Machine-learning estimates, not calculations

Within ML-predicted r2SCAN+rVV10, the Ru2Si (010)/KBr (110) interface (remark: this method failed a lab check: work of separation) is found to have a W_sep of 0.59 J/m².
Within ML-predicted r2SCAN+rVV10, Pm-3m Cu3Au(110) on C2221 Y3TaO7(100) (remark: this method failed a lab check: work of separation) is found to have a W_sep of 1.24 J/m².